Surrogate-model predictions

compound & symmetry & system & functional & result \\
\hline
wurtzite gallium mononitride & - & defect pair of bromine replacing nitrogen and magnesium replacing gallium & ML-hybrid DFT (HSE06) & binding energy (positive if they attract) (Fermi level at the valence band's top) 1.21 eV \\
polar orthorhombic hafnium dioxide & Pca21, orthorhombic & defect pair of sulfur replacing oxygen and silicon replacing hafnium & ML-predicted hybrid DFT (HSE06) & binding energy (positive if they attract) (S_O(+2) + Si_Hf(0) → S_O–Si_Hf(+2)) 2.17 eV \\
bixbyite indium sesquioxide & Ia-3, cubic & defect pair of nitrogen replacing oxygen and sulfur replacing oxygen & estimated hybrid DFT (HSE06) & binding energy (positive if they attract) (N_O(+1) + S_O(0) → N_O–S_O(+1)) 1.64 eV \\
cubic yttrium(III) oxide & - & defect pair of interstitial carbon and interstitial fluorine & ML-hybrid DFT (HSE06) & binding energy (positive if they attract) (C_i(+4) + F_i(-1) → C_i–F_i(+3)) 1.76 eV \\
α-quartz germanium oxide & - & defect pair of iodine replacing oxygen and interstitial carbon & surrogate hybrid DFT (HSE06) & binding energy (positive if they attract) (I_O(0) + C_i(-1) → I_O–C_i(-1)) 2.54 eV \\
zincblende gallium monoarsenide & F-43m, cubic & defect pair of potassium replacing gallium and magnesium replacing gallium & ML-estimated hybrid DFT (HSE06) & binding energy (positive if they attract) (K_Ga(-1) + Mg_Ga(-1) → K_Ga–Mg_Ga(-2)) -0.08 eV \\
tetragonal tin(II) oxide & - & defect pair of silicon replacing oxygen and interstitial cobalt & estimated hybrid DFT (HSE06) & binding energy (positive if they attract) (between neutral defects) 0.63 eV \\
HfZrO4 (hafnium zirconate) & Pc, monoclinic & defect pair of beryllium replacing hafnium and a zirconium vacancy, an ordered alloy & surrogate hybrid DFT (HSE06) & binding energy (positive if they attract) (Be_Hf(-2) + v_Zr(-1) → Be_Hf–v_Zr(-3)) 0.65 eV \\
4H-carborundum & P63mc, hexagonal & defect pair of boron replacing silicon and lutetium replacing silicon & ML-estimated hybrid DFT (HSE06) & binding energy (positive if they attract) (Fermi level at the valence band's top) 1.2 eV \\
alpha-quartz silicon(IV) oxide & P3221, trigonal & defect pair of interstitial sodium and interstitial vanadium & ML-predicted hybrid DFT (HSE06) & binding energy (positive if they attract) (Na_i(-1) + vanadium_i(0) → Na_i–vanadium_i(-1)) 1.18 eV \\
cubic scandium(III) oxide & - & defect pair of phosphorus replacing scandium and interstitial nickel & ML-hybrid DFT (HSE06) & binding energy (positive if they attract) (P_Sc(+2) + Ni_i(+1) → P_Sc–Ni_i(+3)) 0.3 eV \\
wurtzite AlN & P63mc & Cd on Al's site next to Y on Al's site & ML-hybrid DFT (HSE06) & binding energy (positive if they attract) (Fermi level at mid-gap) -0.01 eV \\